Predictions of a model fitted to DFT (not calculations)

- cubic TiN(100) grown on rhombohedral B(112̄0): ML-r2SCAN+rVV10 (remark: this method failed a lab check) work of separation 2.03 J/m²
- tetragonal WSi₂(001) grown on Ruddlesden-Popper Ba₂ZrS₄(001): ML-r2SCAN+rVV10 (remark: this method failed a lab check) work of separation 1.04 J/m²
- P-3m1 SrMg2Sb2(0001) on P42/mnm SnO2(100), fit 2: ML-r2SCAN+rVV10 (remark: this method failed a lab check) work of separation 1.13 J/m²
- R-3m Ca2AsI(10-14) on P6/mmm BaAg5(0001), fit 2: ML-r2SCAN+rVV10 (remark: this method failed a lab check) work of separation 1.02 J/m²
- cubic GaP(110) grown on fergusonite GdNbO₄(010): ML-r2SCAN+rVV10 (remark: this method failed a lab check) work of separation 0.57 J/m²
- Im-3m W(110) on Pm-3m ZrIr3(111): ML-r2SCAN+rVV10 (remark: this method failed a lab check) work of separation 6.05 J/m²
- fcc Pt(111) grown on B2 HoMg(100): ML-r2SCAN+rVV10 (remark: this method failed a lab check) work of separation 5.02 J/m²
- F-43m CuI(111)A on P42/mnm TiO2(100): ML-r2SCAN+rVV10 (remark: this method failed a lab check) work of separation 0.34 J/m²
- bcc W(111) grown on palmierite-type Ba₃V₂O₈(0001): ML-r2SCAN+rVV10 (remark: this method failed a lab check) work of separation 1.37 J/m²
- tetragonal Mo₅Si₃(110) grown on cubic Lu₂O₃(110): ML-r2SCAN+rVV10 (remark: this method failed a lab check) work of separation 1.80 J/m²
- trigonal Co₂AlSi₂(011̄1) grown on cubic BaO(100): ML-r2SCAN+rVV10 (remark: this method failed a lab check) work of separation 1.29 J/m²
- tetragonal AgInSe₂(110) grown on PtSe(110) (Fm3̄m): ML-r2SCAN+rVV10 (remark: this method failed a lab check) work of separation 1.00 J/m²
- Ccce AuSn4(010) on Pnna GeAsSe(001): ML-r2SCAN+rVV10 (remark: this method failed a lab check) work of separation 0.34 J/m²
- hexagonal MnTe(112̄0) grown on β-CdUO₄(010): ML-r2SCAN+rVV10 (remark: this method failed a lab check) work of separation 0.75 J/m²
- rhombohedral Bi(011̄2) grown on monoclinic Lu₂SiO₅(101̄): ML-r2SCAN+rVV10 (remark: this method failed a lab check) work of separation 0.44 J/m²
- tetragonal InGaAs₂(001) [zincblende (100)] grown on rhombohedral NaInSe₂(101̄4): ML-r2SCAN+rVV10 (remark: this method failed a lab check) work of separation 0.64 J/m²
- rock-salt HoS(100) grown on rhombohedral Al₂O₃(011̄2): ML-r2SCAN+rVV10 (remark: this method failed a lab check) work of separation 1.05 J/m²
- cubic RuAl(110) grown on β-Lu₂Si₂O₇(110): ML-r2SCAN+rVV10 (remark: this method failed a lab check) work of separation 1.15 J/m²
- trigonal HfTe₂(0001) grown on tetragonal Ba₂ZrO₄(001): ML-r2SCAN+rVV10 (remark: this method failed a lab check) work of separation 0.35 J/m²
- Fm-3m CaF2(111) on Pm-3m PdCu3(111): ML-r2SCAN+rVV10 (remark: this method failed a lab check) work of separation 0.66 J/m²
- tetragonal Ta₃B₂(100) grown on c-BN(110): ML-r2SCAN+rVV10 (remark: this method failed a lab check) work of separation 2.52 J/m²
- P-31m CaSb2O6(11-20) on Fd-3m C(100), fit 3: ML-r2SCAN+rVV10 (remark: this method failed a lab check) work of separation 2.96 J/m²
- rhombohedral Pd₂₀Te₇(112̄0) grown on fcc Cu(100): ML-r2SCAN+rVV10 (remark: this method failed a lab check) work of separation 2.67 J/m²
- monoclinic MgWO₄(010) grown on body-centered tetragonal In(101): ML-r2SCAN+rVV10 (remark: this method failed a lab check) work of separation 0.53 J/m²